Approximate values: calculated results with some random noise added.

For Lu2SiO5(10-1)/InGaSb2(001) [zincblende (100)], the approximate r2SCAN+rVV10 separation work is about 0.26 J/m^2.
The approximate DFT (r2SCAN) number for the minimum segregation energy of Pd solute in Mo at 900 K is -1.60 eV.
For the E_b for neutral defects (positive if bound) for interstitial H next to interstitial H in diamond cubic Si (Fd-3m), the approximate hybrid DFT (HSE06) value is 2.30 eV.
Note on a Σ3(111) molybdenum grain boundary containing an open-site vacancy: grain boundary segregation energy per defect with approximate r2SCAN (VASP, on a learned potential's structure, coarse mesh) is about -2.94 eV.
Based on approximate r2SCAN+rVV10 with HSE06 band edges, the Schottky barrier to the conduction band for R-3m PdCoO2(01-12) on P-4m2 AlInAs2(100) [zincblende (110)] (remark: this method failed a lab check: a barrier's change between two metals on one substrate) is estimated at -0.26 eV.
For a defect pair of an interstitial H atom and an interstitial H atom in ZnSe, the ε(2+/0) − E_v expected from approximate hybrid DFT (HSE06) is about 0.01 eV.
